Estimated by a model fitted to DFT

crystal & functional & remark & result \\
\hline
rhombohedral InF$_3$(01$\bar{1}$2) with a cubic CoSi$_2$(110) overlayer & ML-predicted r2SCAN+rVV10 & this method failed a lab check: work of separation & work of separation per unit area 1.03 J m⁻² \\
P63/mmc Ti(10-10) on Fm-3m NaCl(110) & ML-predicted r2SCAN+rVV10 & this method failed a lab check: work of separation & work of separation per unit area 0.74 J m⁻² \\
tetragonal Ba$_2$ZrO$_4$(001) with a hexagonal TiB$_2$(10$\bar{1}$2) overlayer & ML-predicted r2SCAN+rVV10 & this method failed a lab check: work of separation & work of separation per unit area 1.31 J m⁻² \\
cubic V$_3$Ge(111) with a tetragonal NbP(001) overlayer & ML-predicted r2SCAN+rVV10 & - & work of separation per unit area 4.81 J m⁻² \\
SiO$_2$(100) (P4$_1$2$_1$2) with a tetragonal SnO$_2$(110) overlayer & ML-predicted r2SCAN+rVV10 & - & work of separation per unit area 2.82 J m⁻² \\
orthorhombic BaPdS$_2$(010) with a cubic Co$_2$MnSi(110) overlayer & ML-predicted r2SCAN+rVV10 & this method failed a lab check: work of separation & work of separation per unit area 1.46 J m⁻² \\
orthorhombic Sb$_2$S$_3$(100) with a cubic TbNiSb(110) overlayer & ML-predicted r2SCAN+rVV10 & - & work of separation per unit area 1.26 J m⁻² \\
C2/c SrAl4O7(110) on P-3m1 ThCu2P2(0001) & ML-predicted r2SCAN+rVV10 & - & work of separation per unit area 1.02 J m⁻² \\
P-6m2 WC(11-20) on Pnma K2SO4(001) & ML-predicted r2SCAN+rVV10 & this method failed a lab check: work of separation & work of separation per unit area 0.57 J m⁻² \\
cubic ZrIr$_3$(100) with a hexagonal Zr$_3$Al$_3$C$_5$(0001) overlayer & ML-predicted r2SCAN+rVV10 & - & work of separation per unit area 4.69 J m⁻² \\
hexagonal Al$_5$C$_3$N(0001) with an orthorhombic OsSb$_2$(110) overlayer & ML-predicted r2SCAN+rVV10 & - & work of separation per unit area 0.57 J m⁻² \\
Pnma Ru4Si3(001) on I4/mmm NbGa3(112) & ML-predicted r2SCAN+rVV10 & - & work of separation per unit area 3.31 J m⁻² \\
cubic Au(111) with a tetragonal RuO$_2$(110) overlayer & ML-predicted r2SCAN+rVV10 & - & work of separation per unit area 1.18 J m⁻² \\
orthorhombic CdP$_2$(100) with a cubic ThTe(110) overlayer & ML-predicted r2SCAN+rVV10 & this method failed a lab check: work of separation & work of separation per unit area 1.17 J m⁻² \\
orthorhombic BaSi$_2$O$_5$(100) with a hexagonal NbSi$_2$(10$\bar{1}$1) overlayer & ML-predicted r2SCAN+rVV10 & this method failed a lab check: work of separation & work of separation per unit area 0.6 J m⁻² \\
Pmmn RuB2(100) on P-6m2 WC(10-10) & ML-predicted r2SCAN+rVV10 & - & work of separation per unit area 4.15 J m⁻² \\
tetragonal Pt$_2$Si(100) with a tetragonal TiAl(101) overlayer & ML-predicted r2SCAN+rVV10 & - & work of separation per unit area 3.58 J m⁻² \\
cubic ScSe(100) with a cubic Li(100) overlayer & ML-predicted r2SCAN+rVV10 & - & work of separation per unit area 0.72 J m⁻² \\
cubic ThGe(100) with a tetragonal Ba$_2$Nb$_5$O$_9$(001) overlayer & ML-predicted r2SCAN+rVV10 & - & work of separation per unit area 2.05 J m⁻² \\
rhombohedral TlSbTe$_2$(11$\bar{2}$0) with a cubic Cu(111) overlayer & ML-predicted r2SCAN+rVV10 & this method failed a lab check: work of separation & work of separation per unit area 1.19 J m⁻² \\
Sc(0001) on Ga2O3(100) (β-gallia structure) & ML-predicted r2SCAN+rVV10 & this method failed a lab check: a work of adhesion's change between two substrates & interface separation energy 2.38 J m⁻² \\
trigonal Ho$_2$O$_2$Se(0001) with a hexagonal Pt$_2$Si$_3$(0001) overlayer & ML-predicted r2SCAN+rVV10 & this method failed a lab check: work of separation & work of separation per unit area 2.46 J m⁻² \\
hexagonal Ti(0001) with a cubic LuPd(110) overlayer & ML-predicted r2SCAN+rVV10 & - & work of separation per unit area 3.18 J m⁻² \\
Ba(110) deposited on CaTiO$_3$(001) (orthorhombic perovskite structure) & ML-predicted r2SCAN+rVV10 & this method failed a lab check: a work of adhesion's change between two substrates & interface separation energy 1.13 J m⁻² \\